Note: every value here is a machine-learned estimate of the named method's result; none was calculated or measured. Some random noise has been added.

Within estimated DFT-HSE06, the pairing energy (energy cost of separating the pair) for neutral defects for the Se_O–La_Hf center in HfO2 (hafnium oxide) (Pca21) comes to about 0.7 eV.
In estimated DFT-HSE06, the binding energy (positive if they attract) (between neutral defects) associated with a zirconium-on-copper substitution neighboring manganese at an interstitial site in Cu₂O (copper(I) oxide) (#224) is 2.25 eV.
What does estimated DFT-HSE06 give for the association energy (neutral pair from neutral constituents, energy released on pairing) of the B_i-Mo_i associate in anatase TiO2? -0.1 eV.
Q: What is the estimated DFT-HSE06 binding energy of the complex (isolated defects minus complex) for neutral defects for the Cd_Al–W_Al center in aluminum nitride? A: 1.9 eV.
For the In-Mn pair (In(B)–Mn(i)) in h-boron nitride, the estimated DFT-HSE06 complex binding energy (positive if bound) for neutral pair from neutral constituents is about 1.8 eV.
The estimated DFT-HSE06 functional places the binding energy Eb for neutral defects (energy cost of separating the pair) for an As–F defect pair (As_O–F_O) in bixbyite indium oxide at about 1.1 eV.
We report the estimated DFT-HSE06 pairing energy (energy released on pairing) for neutral pair from neutral constituents for the B_i-Pd_Ca complex in CaF2 (calcium fluoride) (Fm-3m) as 4.45 eV.
Estimated DFT-HSE06 predicts the binding energy (neutral pair relative to its separate neutral parts, positive if bound) for a single zinc adatom next to bismuth substituting for Mo in monolayer molybdenum diselenide to be 2.29 eV.
As for a complex of a Ni dopant on a Si site and an Al interstitial defect in zinc-blende silicon carbide, the Eb for neutral pair from neutral constituents (energy released on pairing) with estimated DFT-HSE06 comes out at 5.3 eV.
The estimated DFT-HSE06 prediction for the association energy (positive = bound) for neutral pair from neutral constituents of F on S's site next to Ga on W's site in 2H-WS2 (P63/mmc) is 1.8 eV.
Density functional theory with estimated DFT-HSE06 puts the Eb for neutral pair from neutral constituents (> 0 is attractive) for B-site Y neighboring B-site vanadium in BN (boron nitride) (F-43m, cubic) at 0.4 eV.
The estimated DFT-HSE06 value of the pair binding energy for neutral pair from neutral constituents (positive = bound) for Ru on Mo's site next to interstitial Li in 2H-MoS2 (P63/mmc) is 0.9 eV.
Our estimated DFT-HSE06 estimate of the association energy (neutral defects, energy released on pairing) for a Hf_Al-P_Al pair in zinc blende AlAs (F4̄3m, cubic) is 0.8 eV.
Entry for the Hᵢ-Cr(Sr) associate in tetragonal O₃SrTi (I4/mcm): estimated DFT-HSE06 binding energy Eb (isolated defects minus complex) for neutral defects = 1.1 eV.
